* Ni$_3$Nb/Al$_2$O$_3$ stack, with 7 O/nm² at the interface: ML-r2SCAN (remark: a learned potential made the glass; this method failed a lab check) effective gate work function φ$_m$,eff 5.1 eV
* Pt$_3$Y/HfO$_2$ stack: ML-r2SCAN (remark: a learned potential made the glass; this method failed a lab check) effective gate work function φ$_m$,eff 4.4 eV
* ReTc/Al$_2$O$_3$ stack: ML-r2SCAN (remark: a learned potential made the glass; this method failed a lab check) effective gate work function φ$_m$,eff 4.2 eV
* Ir$_3$Sr/HfO$_2$ stack: ML-r2SCAN (remark: a learned potential made the glass; this method failed a lab check) effective gate work function φ$_m$,eff 3.6 eV
* Zr$_3$Ti/HfO$_2$ stack: ML-r2SCAN (remark: a learned potential made the glass; this method failed a lab check) effective gate work function φ$_m$,eff 3.5 eV
* Zr3Sr on amorphous HfO2 with 4.5 O/nm² between them: ML-r2SCAN (remark: a learned potential made the glass; this method failed a lab check) effective gate work function φ$_m$,eff 3.3 eV
* crystalline Mo3Ti on amorphous ZrO2: ML-r2SCAN (remark: a learned potential made the glass; this method failed a lab check) effective gate work function φ$_m$,eff 3.8 eV
* crystalline TlVC2 on amorphous ZrO2 with 2 O/nm² between them: ML-r2SCAN (remark: a learned potential made the glass; this method failed a lab check) effective gate work function φ$_m$,eff 4.0 eV
* RuSc/HfO$_2$ stack, with 7 O/nm² at the interface: ML-r2SCAN (remark: a learned potential made the glass; this method failed a lab check) effective gate work function φ$_m$,eff 3.8 eV
* NiRe on amorphous ZrO2: ML-r2SCAN (remark: a learned potential made the glass; this method failed a lab check) effective gate work function φ$_m$,eff 4.3 eV
* PtCo/HfO$_2$ stack: ML-r2SCAN (remark: a learned potential made the glass; this method failed a lab check) effective gate work function φ$_m$,eff 4.8 eV
* crystalline NbPt/HfSiO$_4$ stack, with 2 O/nm² at the interface: ML-r2SCAN (remark: a learned potential made the glass; this method failed a lab check) effective gate work function φ$_m$,eff 4.6 eV
* V$_3$Pt/HfO$_2$ stack: ML-r2SCAN (remark: a learned potential made the glass; this method failed a lab check) effective gate work function φ$_m$,eff 4.0 eV
* Al3Zr on amorphous HfSiO4 with 4.5 O/nm² between them: ML-r2SCAN (remark: a learned potential made the glass; this method failed a lab check) effective gate work function φ$_m$,eff 3.9 eV
* largely disordered LuTi/ZrO$_2$ stack, with 2 O/nm² at the interface: ML-r2SCAN (remark: a learned potential made the glass; this method failed a lab check) effective gate work function φ$_m$,eff 3.4 eV
* BiHf/HfO$_2$ stack: ML-r2SCAN (remark: a learned potential made the glass; this method failed a lab check) effective gate work function φ$_m$,eff 3.6 eV